compound, space group, theory, highest polar longitudinal frequency [cm-1]
tetragonal Be3ZnCd2Se6, No. 122, ML-r2SCAN, 522
monoclinic Cu2LuAlTe4, No. 12, ML-r²SCAN+rVV10 and r²SCAN, 304
trigonal SrHfTeS6, No. 163, ML-r2SCAN, 364
CaBi4Se7, Cm, ML-r²SCAN+rVV10 and r²SCAN, 234
monoclinic Hf3Ca2O9, No. 15, ML-r²SCAN+U and HSE06, 867
tetragonal BaNa7Sr9Te7F15, No. 129, ML-r2SCAN, 390
orthorhombic AgSbZrS4, No. 74, ML-r2SCAN, 331
Co2Nd4O9, C2/m, ML-r2SCAN, 711
triclinic Mg3Sc2Ga2WN8, No. 1, ML-r2SCAN, 851
Mg4Be2Zn3S9, Fdd2, ML-r2SCAN, 557
orthorhombic Sr2Si, No. 62, ML-r2SCAN, 248
trigonal ordered Cd0.5Mg0.5O, No. 156, ML-r2SCAN, 619
triclinic Y4MgTi3O12, No. 2, ML-r²SCAN+U and HSE06, 722
triclinic TaH4Al(CO3)(OH)2, No. 2, ML-r²SCAN+rVV10 and r²SCAN, 3438
cubic Sc3Ga5O12, No. 230, ML-r2SCAN, 762
Al2GeBi2Te7, P-1, ML-r²SCAN+rVV10 and r²SCAN, 353
EuY3(BO3)4, C2, ML-r²SCAN and HSE06, 1445
triclinic Ba3Cr2Mo6O17, No. 1, ML-r²SCAN+U and HSE06, 748
trigonal Ni4Sb2O9, No. 165, ML-r²SCAN+U and HSE06, 715
trigonal CaTiTeSe6, No. 149, ML-r2SCAN, 277
monoclinic Ag2ZnSiTe3Se, No. 12, ML-r²SCAN and r²SCAN+rVV10, 402
orthorhombic K2Ba3NaBP8, No. 72, ML-r²SCAN and r²SCAN+rVV10, 794
monoclinic Sr2GaSbO6, No. 14, ML-r2SCAN, 743
cubic Ca2CrTaO6, No. 225, ML-r²SCAN+U and HSE06, 842